Within ML-r²SCAN+rVV10, glassy S0.69Sb0.26Mg0.05 (remark: a learned potential made the glass) is found to have a density of 3.47 g/cm³. Within ML-HSE06 hybrid DFT, monoclinic Sn3Ni4V2S9 [C2/m, no. 12] is found to have a predicted band gap of 0.33 eV.